# Predictions of a model fitted to DFT for possibly hypothetical materials (not calculations)

Calculations on the amorphous Hf0.4Ti0.6O2/1L-MoS2 interface with ML-r2SCAN with hybrid band edges (remark: a learned potential made the glass; this method failed a lab check) yield an electron barrier of 0.9 eV.
With ML-r2SCAN with hybrid band edges, we obtain for the amorphous Al0.9Pr0.1O1.5/1L-WS2 interface (remark: a learned potential made the glass; this method failed a lab check; 4f levels left out) an electron barrier of 2.1 eV.
Calculations on the amorphous Ge0.7Y0.3O1.85/GaN interface with ML-r2SCAN with hybrid band edges (remark: a learned potential made the glass; this method failed a lab check) yield an electron barrier of 1.2 eV.
With ML-r2SCAN with hybrid band edges, we obtain for amorphous Sc0.7Ga0.3O0.91N0.39 on GaN (remark: a learned potential made the glass; this method failed a lab check) an electron barrier of 1.1 eV.
With ML-r2SCAN with hybrid band edges, we obtain for the amorphous TiN0.52O1.22/GaAs interface (remark: a learned potential made the glass; this method failed a lab check) an electron barrier of 0.3 eV.
Calculations on the amorphous Hf0.9Sn0.1O1.9/Si interface with ML-r2SCAN with hybrid band edges (remark: a learned potential made the glass; this method failed a lab check) yield an electron barrier of 1.3 eV.
Calculations on the amorphous Be0.5Zr0.5O0.91N0.39/GaN interface with ML-r2SCAN with hybrid band edges (remark: a learned potential made the glass; this method failed a lab check) yield an electron barrier of 1.0 eV.
Calculations on the amorphous Al0.6Ca0.4O1.3/4H-SiC interface with ML-r2SCAN with hybrid band edges (remark: a learned potential made the glass; this method failed a lab check) yield an electron barrier of 0.7 eV.
With ML-r2SCAN with hybrid band edges, we obtain for the amorphous Sm0.8Ti0.2O1.6/GaN interface (remark: a learned potential made the glass; this method failed a lab check; 4f levels left out) an electron barrier of 1.4 eV.
Calculations on the amorphous La0.8Nd0.2O1.29N0.14/GaN interface with ML-r2SCAN with hybrid band edges (remark: a learned potential made the glass; this method failed a lab check; 4f levels left out) yield an electron barrier of 1.2 eV.
Calculations on amorphous La0.7Ca0.3O1.35 on InAlAs2 with ML-r2SCAN with hybrid band edges (remark: a learned potential made the glass; this method failed a lab check) yield an electron barrier of 1.7 eV.
Calculations on the amorphous LaSmO3/GaN interface with ML-r2SCAN with hybrid band edges (remark: a learned potential made the glass; this method failed a lab check; 4f levels left out) yield an electron barrier of 1.5 eV.